Estimated by a model fitted to DFT

When migration of the Se_O–Vac_O pair in monoclinic hafnium(IV) oxide (2+ charge state) is calculated with surrogate HSE06, the migration barrier is 2.7 eV.